Estimated by a model fitted to DFT

ML-r²SCAN+rVV10 predicts that the cubic LaMg(100)/monoclinic CuAl(001) interface has a work of separation per unit area of 2.73 J/m².

ML-r²SCAN+rVV10 predicts that the cubic Pd(111)/cubic CuI(110) interface (remark: this method failed a lab check: work of separation) has a work of separation per unit area of 1.36 J/m².

ML-r²SCAN+rVV10 predicts that the trigonal MgBe2N2(10-11)/cubic C(100) interface has a work of separation per unit area of 2.11 J/m².

ML-r²SCAN+rVV10 predicts that the hexagonal WC(10-10)/hexagonal MoP(10-10) interface has a work of separation per unit area of 2.57 J/m².

ML-r²SCAN+rVV10 gives P-6m2 WC(10-10) on P4/mmm NbRu(110) a work of separation per unit area of 5.4 J/m².

ML-r²SCAN+rVV10 predicts that the cubic ScSb(100)/orthorhombic YSi(111) interface has a work of separation per unit area of 1.26 J/m².

ML-r²SCAN+rVV10 gives Hf(0001)/NaTaO3(001) (remark: this method failed a lab check: a work of adhesion's change between two substrates) an interface separation energy of 2.39 J/m².

ML-r²SCAN+rVV10 gives the tetragonal NbP(101)/cubic FeRh(110) interface a work of separation per unit area of 3.55 J/m².

ML-r²SCAN+rVV10 gives the cubic V3Sb(110)/rhombohedral KErTe2(10-14) interface (remark: this method failed a lab check: work of separation) a work of separation per unit area of 1.82 J/m².

ML-r²SCAN+rVV10 gives the cubic BN(110)/cubic Ca2Ta2O7(100) interface a work of separation per unit area of 1.29 J/m².

ML-r²SCAN+rVV10 predicts that P63/mmc Ti2AlC(0001) on P63mc PbI2(0001) (remark: this method failed a lab check: work of separation) has a work of separation per unit area of 1.47 J/m².

ML-r²SCAN+rVV10 gives P6/mmm YSi2(11-20) on P4/mmm NbRu(101) a work of separation per unit area of 3.12 J/m².

ML-r²SCAN+rVV10 predicts that the tetragonal Ti5Se4(100)/cubic MgCu2(110) interface has a work of separation per unit area of 1.23 J/m².

ML-r²SCAN+rVV10 gives Im-3m Ta(111) on Pm-3m VIr3(111) a work of separation per unit area of 5.01 J/m².

ML-r²SCAN+rVV10 predicts that the cubic NdZn(110)/cubic BaSe(100) interface (remark: this method failed a lab check: work of separation) has a work of separation per unit area of 0.76 J/m².

ML-r²SCAN+rVV10 gives Im-3m V(111) on R-3m PdCoO2(0001) a work of separation per unit area of 5.44 J/m².

ML-r²SCAN+rVV10 predicts that the cubic GeTe(110)/tetragonal CdGeAs2(101) interface has a work of separation per unit area of 0.46 J/m².

ML-r²SCAN+rVV10 gives the rhombohedral UO2F2(0001)/monoclinic As2Te3(001) interface a work of separation per unit area of 0.25 J/m².

ML-r²SCAN+rVV10 gives the cubic CoSi(100)/tetragonal VNi3(001) interface a work of separation per unit area of 4.49 J/m².

ML-r²SCAN+rVV10 gives the hexagonal Ru(0001)/tetragonal Bi2O2Se(112) interface (remark: this method failed a lab check: work of separation) a work of separation per unit area of 1.68 J/m².

ML-r²SCAN+rVV10 gives the orthorhombic Ru4Si3(001)/trigonal AgScSe2(10-10) interface (remark: this method failed a lab check: work of separation) a work of separation per unit area of 1.52 J/m².

ML-r²SCAN+rVV10 predicts that Fm-3m VH2(110) on P6/mmm YCu5(10-10) has a work of separation per unit area of 2.56 J/m².

ML-r²SCAN+rVV10 predicts that the cubic LuMg(100)/hexagonal PdTe(0001) interface has a work of separation per unit area of 4.03 J/m².

ML-r²SCAN+rVV10 predicts that the cubic PrHg(110)/orthorhombic CaSnO3(100) interface (remark: this method failed a lab check: work of separation) has a work of separation per unit area of 2.27 J/m².